These calculated values have been blurred a little, so none is exact

Crystal	Symmetry	Case	Method	Binding energy ((F_C–Sc_Si) (q = 0) formed from F_C (q = +1) + Sc_Si (q = -1), positive if bound) [eV]
4H-SiC	P63mc	F on C's site next to Sc on Si's site	approximate HSE06	2.07